Approximate values from a learned model.

[ML-r²SCAN with HSE06 band edges] dicobalt silicide contact on gallium nitride (10-10) (remark: this method failed a lab check): electron barrier height = 1.0 eV
[ML-r²SCAN+U] RaCr2O6 (Cmcm), (010) surface: ionization potential = 5.8 eV
[ML-DFT-r2SCAN] In2WO6 (P42/mnm, no. 136), In–W antisite pair, charge: 0: formation energy of a close antisite pair = 1.9 eV
[ML-HSE06+SOC] MgS0.125Se0.8125Te0.0625/gallium phosphide interface, coherently strained to (001)-oriented In0.5Al0.5As (remark: this method failed a lab check): Ec(second layer) - Ec(first layer) = -0.6 eV
[ML-DFT-r2SCAN] Gd2IrTe (Cmcm, no. 63), neutral gadolinium-site vacancy (VGd), in the gadolinium-rich limit: defect formation enthalpy ΔHf = 3.2 eV
[ML-DFT-HSE06] LiAlSi2Se6 (C2/c, no. 15) (remark: without LO-TO splitting): highest optical phonon frequency at Γ = 499 cm⁻¹
[ML-r²SCAN+D3] amorphous arsenic-selenium-sulfur (40 at.% As, 13 at.% Se and 47 at.% S) (remark: a learned potential made the glass): ΔE_form = 0.0 eV/atom
[ML-DFT-r2SCAN] La4B6O15 (C2/c): heat of formation = -3.2 eV/atom
[ML-DFT-r2SCAN] Zn2Ga19Ag17 (Pm-3m, no. 221): bulk modulus B0 = 84 GPa
[ML-DFT-r2SCAN] CaMn3(As2O7)2 (P21/c): modulus of rigidity = 38 GPa
[ML-DFT-r2SCAN] Y3Co2 (R-3m), (0001) surface: workfunction = 3.0 eV
[ML-r²SCAN+rVV10] amorphous Ta17.2La15.9O66.9 (remark: a learned potential made the glass): mass density (ρ) = 7.3 g cm⁻³